Output of a DFT surrogate for real and hypothetical materials.

With an ML model of the study of a defect (r2SCAN, against HSE06's band edges), we obtain for a Co substitutional on Ge (Co_{Ge}) in GeO2 (germania) [P-4m2] (remark: further charges may be stable) a defect formation energy (DFE) with EF at the center of the band gap, under defect-favoring growth conditions of 1.97 eV. With ML-r2SCAN, we obtain for a-SiAlON (21.7 at.% Si, 17.1 at.% Al, 45.3 at.% O and 15.9 at.% N) (remark: a learned potential made the glass) a formation energy per atom of -2.44 eV atom⁻¹.